Values estimated by a neural network for known or invented materials

Q: What does ML-r2SCAN meta-GGA give for AcAgOTe in Cc, no. 9?
A: The predicted direct-gap volume deformation potential aV is -3.03 eV.